Nd2ZnO4 (space group #138)
functional: ML-r2SCAN+U shifted to the HSE06 gap
onset of direct absorption at 10 per μm: 5.57 eV

Ag2MgSiSe4 (space group I-42m)
functional: ML-r2SCAN+rVV10 and r2SCAN
size of hydrostatic d: 0.00 pC/N

Ag(001)/MgF2(101) interface
functional: ML-r2SCAN+rVV10
spacing: 2.41 Å

HfMnZn11 (space group Cm)
functional: ML-r2SCAN
states at Fermi level with spin-orbit coupling: 0.269 per eV per atom

FrAsH2 (space group #84)
functional: ML-r2SCAN + spin-orbit coupling
conduction spin splitting coefficient α: 0.0000 eV Å

GdScBr6 (space group #5), for T = 300 K
functional: ML-r2SCAN+rVV10
median speed (heat carriers): 1.30 km/s

FeP2 (space group #14), (010)-oriented surface
functional: ML-r2SCAN
tensile surface stress averaged over directions: 0.80 N/m

NaAcB8Mo3W3O24 (space group #35)
functional: ML-r2SCAN+U
distance to the next conduction band of its spin: 0.02 eV

Ag2ZnSiTe4 (space group #7), iron substituting for zinc (Fe_Zn), defect formation energy minimized over growth conditions
functional: ML-r2SCAN with HSE06 band edges
remark: further charges may be stable
formation energy with Fermi level at valence band top (charge 0): 0.21 eV

Li2HgSnSe4 (space group #121)
functional: ML-r2SCAN+rVV10 shifted to the HSE06 gap
onset of direct absorption at 10 per μm: 2.68 eV

C6H6Au2P4Sn (space group #1)
functional: ML-r2SCAN + spin-orbit coupling
conduction spin splitting coefficient α: 0.2810 eV Å

YBiCu2O2S2 (space group P4mm)
functional: ML-r2SCAN
electronic polarisability: 21.5 Å³ per formula unit

NiMnBi2O6 (space group P21/c)
functional: ML-r2SCAN+U
predicted least direct gap: 1.33 eV

PbFCl-type NdOCl, scandium substituting for neodymium (Sc_Nd)
functional: ML-r2SCAN with HSE06 band edges
remark: further charges may be stable; 4f levels left out
transition level below conduction band (+1/0): 5.42 eV

C7H4O3Pb (space group P21/c)
functional: ML-HSE06
predicted band gap with spin-orbit coupling: 3.71 eV

CaScMgBe2 (space group #119)
functional: ML-r2SCAN
longitudinal sound speed: 6.38 km/s